Estimated by a model fitted to DFT

According to surrogate HSE06, a vacancy left by a missing Al atom and a single O interstitial side by side in α-Al2O3 (remark: shallow levels aren't counted) has a ε(+1/0) referenced to the valence band edge of 1.24 eV. According to ML-estimated HSE06, Bi in interstitial configuration in charge state +3 in hafnon, HfSiO4 has a long-range migration barrier of 1.4 eV. According to ML-estimated r2SCAN, W_i in charge state +2 in CdTe (zinc-blende) has a hopping barrier for long-range diffusion of 1.05 eV. According to ML-predicted HSE06, a Cd atom occupying a Ga site next to a Nb_Ga substitution in cubic GaAs (remark: shallow levels aren't counted) has a depth of the +1/0 level below the CBM of 0.67 eV. According to ML-r2SCAN, P_int carrying total charge +1 in TiO2 (anatase) has a diffusion barrier of 1.23 eV. According to ML-predicted HSE06, Pd on Si's site next to interstitial Cl in silicon has a binding energy in the neutral charge state of 1.47 eV. At the ML-estimated HSE06 level, the Ti interstitial with charge +2 in GaSb (zinc-blende) shows a long-range migration barrier of 1.28 eV. At the ML-predicted HSE06 level, the C_La-K_i pair in A-type La2O3 (remark: shallow levels aren't counted) shows a -4/-5 thermodynamic level (from VBM) of 5.23 eV. At the ML-HSE06 level, a P_Hf substitution beside substitutional Cd on the Hf sublattice in monoclinic HfO2 shows a pair binding energy at total charge +1 of 0.82 eV. According to estimated HSE06, a single In atom replacing Si directly beside Si on the O sublattice in orthorhombic Si2N2O has an energy gain upon In_Si(-1) + Si_O(+1) → In_Si–Si_O(0) of 1.92 eV. At the ML-estimated HSE06 level, mobile interstitial Si in charge state 0 in Ge (diamond-cubic) shows a kinetic barrier to long-range diffusion of 0.68 eV. At the surrogate HSE06 level, a nearest-neighbor pair of substitutional C on the Zn sublattice and As replacing a Zn atom in wurtzite ZnO shows an energy lowering upon pairing, As_Zn(+1) + C_Zn(+1) → As_Zn–C_Zn(+2) of 0.74 eV. According to ML-HSE06, one Al atom in place of a host Si atom next to Ca occupying one Si site in alpha-quartz SiO2 (space group P3221) has a binding energy of the -1 complex of 0.98 eV. At the ML-estimated HSE06 level, a molybdenum atom occupying a gallium site paired with a scandium atom occupying a gallium site in monoclinic Ga2O3 shows a binding energy for Mo_Ga(+1) + Sc_Ga(0) → Mo_Ga–Sc_Ga(+1) of 0.04 eV. According to ML-HSE06, Zr in place of one W atom beside a Mn atom occupying a W site in 2H-WSe2 (remark: shallow levels aren't counted) has a transition level below conduction band (0/-1) of 1.23 eV. According to ML-HSE06, aluminum substituting for zirconium next to substitutional indium on the zirconium sublattice in monoclinic ZrO2 has a fixed-charge binding energy for Al_Zr(+1) + In_Zr(0) → Al_Zr–In_Zr(+1) of 1.46 eV.